## In0.5Al0.0625Ga0.4375As/AlSb on AlAs0.25Sb0.75(001)
ML-HSE06 with spin–orbit coupling results
remark: this method failed a lab check
electron barrier from the first layer into the second: 1.12 eV

## Li4Zn3Si2N6 (P21/m), (101) surface
ML-DFT (r2SCAN) results
ionization potential: 3.68 eV

## SnSc2Se4 (P2/m)
ML-DFT (r2SCAN) results
bulk modulus: 47.5 GPa

## face-centered cubic palladium, dilute Sb impurity
ML-DFT (r2SCAN) results
heat of solution from its element: -1.73 eV

## Tl(0001) in contact with YAlO₃(010)
ML-r²SCAN+rVV10 with HSE06 band edges results
electron barrier: 3.67 eV

## Li₃Cu₉S₄ (P-31m)
ML-r²SCAN+rVV10 results
bulk modulus: 60 GPa

## Mg2SeS (R-3m)
ML-DFT (r2SCAN) results
static permittivity: 15.4

## C₈H₁₄AgNO₅S (P-1)
ML-r²SCAN+rVV10 results
mean electron mass: 5.2 electron masses